Surrogate-model predictions

At the ML-predicted HSE06 level, S on O's site next to W on Zr's site in monoclinic ZrO2 shows a binding energy (positive if they attract) (S_O(0) + W_Zr(+1) → S_O–W_Zr(+1)) of 0.39 eV.

According to surrogate HSE06, Sc on Al's site next to Y on Al's site in wurtzite AlN (P63mc) has a binding energy (Fermi level at mid-gap) of -0.06 eV.

According to ML-predicted HSE06, Na replacing an Al atom next to Si replacing an Al atom in α-Al2O3 has a reaction energy gain for Na_Al(-2) + Si_Al(-1) → Na_Al–Si_Al(-3) of -0.21 eV.

According to surrogate HSE06, a complex of Mg in place of one Hf atom and a F_i interstitial in polar orthorhombic HfO2 has a binding energy when E_F lies at mid-gap of 0.05 eV.

At the estimated HSE06 level, the 1NN complex of an extra Li atom between lattice sites with Sr occupying one Sc site in bixbyite Sc2O3 shows a pair binding energy (Sr_Sc(-1) + Li_i(+1) → Sr_Sc–Li_i(0)) of 0.31 eV.

According to surrogate HSE06, the nearest-neighbour pair of substitutional B on the Ga site and substitutional B on the Ga site in wurtzite GaN (P63mc) has a binding energy of the pair in charge state +1 of 0.51 eV.

At the ML-HSE06 level, the C_i-Fe_i complex in silicon shows an energy lowering upon pairing, C_i(-1) + Fe_i(0) → C_i–Fe_i(-1) of 1.47 eV.

At the estimated HSE06 level, Al on Zn's site next to As on In's site in InGaZnO4 (P2/m) (an ordered alloy) shows a fixed-charge binding energy (q = +1) of 0.08 eV.

According to ML-estimated HSE06, a complex of substitutional Ca on the In sublattice and a vacancy on the In site in bixbyite In2O3 (Ia-3) has a pair binding energy for a Fermi level at the conduction band's bottom of -0.97 eV.

At the estimated HSE06 level, a nearest-neighbor pair of Sr substituting for Si and Li on the Si site in α-quartz SiO2 shows a binding energy of the pair in charge state +1 of 4.38 eV.

At the ML-estimated HSE06 level, Sc on Ca's site next to interstitial Cu in fluorite CaF2 shows a fixed-charge binding energy (q = -2) of 0.13 eV.

According to ML-HSE06, Bi on the Ge sublattice directly beside a single Na interstitial in germanium has an equilibrium binding energy at mid-gap of -0.26 eV.

According to ML-predicted HSE06, a chlorine atom occupying a silicon site paired with tin substituting for carbon in 4H-SiC (P63mc) has a pair binding energy at total charge -1 of 1.74 eV.

According to ML-predicted HSE06, a potassium atom at an interstitial site next to a potassium atom at an interstitial site in β-Si3N4 has a binding energy (positive if they attract) (K_i(-1) + K_i(-1) → K_i–K_i(-2)) of 0.14 eV.

At the ML-predicted HSE06 level, B on the Be site next to In replacing a Be atom in wurtzite BeO shows a binding energy of the neutral pair of 2.83 eV.

According to ML-estimated HSE06, the Sr_Hf-Be_i pair in HfZrO4 (Pc) (an ordered alloy) has a binding energy, neutral complex from neutral partners of 7.37 eV.

According to ML-HSE06, Mg substituting for Si beside an In_Si substitution in HfSiO4 (I41/amd) has a binding energy (positive if they attract) (between neutral defects) of 0.86 eV.

At the estimated HSE06 level, As on In's site next to C on In's site in zinc-blende InP shows a fixed-charge binding energy (q = +3) of -0.08 eV.

According to ML-HSE06, a complex of C on the O site and Re in place of one Zn atom in wurtzite ZnO has a binding energy of the complex formed via C_O(0) + Re_Zn(+1) → C_O–Re_Zn(+1) of 1.97 eV.

According to estimated HSE06, a complex of germanium substituting for carbon and tellurium on the carbon site in diamond has a binding energy with pair and constituents neutral of -1.13 eV.

According to ML-HSE06, a nearest-neighbor pair of tungsten in place of one molybdenum atom and a hafnium atom occupying a molybdenum site in molybdenite (MoS2) (P63/mmc) has a neutral-state association energy of -0.07 eV.

According to estimated HSE06, Mg on Y's site next to Mg on Y's site in bixbyite Y2O3 has a binding energy when E_F lies at the conduction band's bottom of -0.18 eV.

According to ML-estimated HSE06, C at a site normally held by O adjacent to the Fe-on-Ga substitution in β-Ga2O3 has a Fermi-level-dependent binding energy at mid-gap of 0.4 eV.